# Estimates from a network trained on simulations (not simulated directly)

- Al0.4375Ga0.5625As/Al0.3125Ga0.6875As0.75Sb0.25 on Ge(110): ML-HSE06+SOC (remark: this method failed a lab check) VBM of Al0.4375Ga0.5625As relative to Al0.3125Ga0.6875As0.75Sb0.25 -0.5 eV
- Fm-3m LaMg3(110) on R3m NiS(11-20): ML-r2SCAN+rVV10 (remark: this method failed a lab check) work of separation 2.8 J m⁻²
- RuNbO4(112) surface (I41md, #109): ML-r2SCAN+rVV10 E_vac − E_F 5.7 eV
- Td-WTe2 (001)/hexagonal MoTe2 (0001) stack: ML-r2SCAN+rVV10 (remark: this method failed a lab check) work of separation 0.3 J m⁻²
- ZnCuSi12Ag2 (P-6m2, #187): ML-r2SCAN predicted energy gap 0.0 eV
- VPd5Al (P4/mmm, #123): ML-r2SCAN shear modulus 70 GPa
- HgCo2UO6 (P-1, #2): ML-r2SCAN+U bulk modulus B_0 80 GPa
- P4/mbm Nb3Si2(111) on P63/mmc LiO(11-20): ML-r2SCAN+rVV10 (remark: this method failed a lab check) work of separation 6.2 J m⁻²
- Cc Ga2Se3(010) on Pm-3m KMgF3(100): ML-r2SCAN+rVV10 (remark: this method failed a lab check) work of separation 0.4 J m⁻²
- β-Al1.5In0.5O3/β-In0.25Ga1.75O3 on β-Ga2O3(010): an ML model of a dielectric-dependent hybrid+SOC (remark: this method failed a lab check) VBM of β-Al1.5In0.5O3 relative to β-In0.25Ga1.75O3 -0.2 eV
- U2SbPO9 (Ama2): ML-r2SCAN+U electron band mass 36 m_0
- Gd2Mo4O15 (P-1, #2): ML-r2SCAN r2SCAN-calculated ε_inf 3.9
- interface between a-Nb0.6Si0.4O2.3 and WS2 monolayer: ML-r2SCAN with hybrid band edges (remark: a learned potential made the glass; this method failed a lab check) electron tunneling barrier 0.2 eV
- Ge2Ta2W3Cr2(10-11) surface (P-3m1, #164): ML-r2SCAN+rVV10 E_vac − E_F 4.3 eV
- CaMg3Ga (P21/m), (001) surface: ML-r2SCAN adsorption energy E_ads of H at the r2SCAN level -0.5 eV
- Cu2CdSiTeSe3 (Cm), Sn on Te's site: ML-DD-RSH-CAM (remark: further charges may be stable) (0/1-) level relative to the valence band maximum 1.3 eV
- C2H4KNaO5 (P2/c): ML-r2SCAN+rVV10 hole mass 8 m_0
- MgGeB15C2 (P321, #150): ML-r2SCAN shear modulus 174 GPa
- ScRe2/InGaP2 (110) interface: ML-r2SCAN with HSE06 band edges (remark: this method failed a lab check) electron injection barrier 0.7 eV
- Y4Te7(201) surface (P-42m, #111): ML-r2SCAN+rVV10 E_vac − E_F 4.4 eV
- Y2MgO4 (Fd-3m, #227): ML-r2SCAN (remark: without LO-TO splitting) top zone-centre optical mode 587 cm-1
- AgTaF6 (C2/m, #12): ML-HSE06 predicted energy gap 5.3 eV
- amorphous P42Sb30Se28: ML-r2SCAN with HSE06's shift (remark: a learned potential made the glass; this method failed a lab check) predicted optical band gap E_g from the Tauc plot 0.7 eV
- I4/mmm ZrAl3(101) on Cmcm InPO4(001), fit 2: ML-r2SCAN+rVV10 with HSE06 band edges (remark: this method failed a lab check) electron injection barrier 1.2 eV
- Sr2PdZn3Ge4(201) surface (P42/mmc, #131): ML-r2SCAN adsorption energy E_ads of F at the r2SCAN level -1.8 eV
- cubic SrTl (100) on top of chalcopyrite-type CuPN2 (110), fit 3: ML-r2SCAN+rVV10 with HSE06 band edges (remark: this method failed a lab check) electron injection barrier 2.1 eV
- melt-quenched amorphous germanium-tellurium-selenium (25 at.% Ge, 18 at.% Te and 57 at.% Se): ML-r2SCAN+rVV10 (remark: a learned potential made the glass) energy of formation ΔE_f -0.1 eV per atom
- SrMg4O5 (Pmmn, #59): ML-r2SCAN+U ΔH_f -2.9 eV per atom
- Ca8Hf5MnGeRh6 (P4/mmm, #123): ML-r2SCAN predicted energy gap 0.0 eV
- Al3Pd on amorphous Al2O3: ML-r2SCAN (remark: a learned potential made the glass) ideal work of separation with unrelaxed surfaces 1.6 J m⁻²
- Sm4Fe3B6(111) surface (C2/m, #12): ML-r2SCAN specific surface energy 1.4 J m⁻²
- Ir7Be4Pb(001) surface (P4/nmm, #129): an ML model of the study of adsorption in HSE06+D4 (starting from r2SCAN's structures) S adsorption energy (HSE06+D4) 0.3 eV